Estimated by a model fitted to DFT

ML-predicted HSE06 predicts that substitutional As on the Hf sublattice paired with an In_Hf substitution in monoclinic HfO2 has a neutral-state association energy of 3.36 eV.